GeSn (F-43m), (110) surface
functional: ML-r²SCAN+rVV10
surface energy: 0.9 J/m2

ReTmPO (P4/nmm), (001) facet
functional: ML-DFT-r2SCAN
surface energy: 1.4 J/m2

Hf12N13 (P-1), (212) facet
functional: ML-DFT-r2SCAN
surface energy: 1.7 J/m2

InTi4 (Imma), (105) facet
functional: ML-DFT-PBEsol
surface energy: 1.9 J/m2

SrSiAs2 (I-42d), (211) facet
functional: ML-DFT-r2SCAN
surface energy: 0.6 J/m2

Zn2CoO4 (Imma), (101) surface
functional: ML-DFT-r2SCAN
surface energy: 1.3 J/m2

Sr2Y5Ge6Pd (P4/mmm), (111) surface
functional: ML-r²SCAN+D4
surface energy: 1.1 J/m2

S9Te3 (R3), (2-1-13) facet
functional: ML-r²SCAN+rVV10
surface energy: 0.2 J/m2

CaSe (R3m), (11-20) facet
functional: ML-r²SCAN+rVV10
surface energy: 0.9 J/m2

Be13Cu2Te14 (R3m), (11-20) facet
functional: ML-r²SCAN+rVV10
surface energy: 0.6 J/m2

BaLa2Se4 (Pnma), (011) surface
functional: ML-r²SCAN+rVV10
surface energy: 0.7 J/m2

W7TiZn16O32 (C2), (201) facet
functional: ML-r²SCAN+U
surface energy: 0.4 J/m2

SnSbN3 (P2_1), (100) facet
functional: ML-DFT-r2SCAN
surface energy: 0.8 J/m2

Au2PtMg3 (P4/mmm), (103) facet
functional: ML-DFT-r2SCAN
surface energy: 1.1 J/m2

P2Be3Si (P4mm), (110) surface
functional: ML-DFT-r2SCAN
surface energy: 0.6 J/m2

Al4Tm2Ra6O15 (C2), (201) facet
functional: ML-DFT-r2SCAN
surface energy: 1.1 J/m2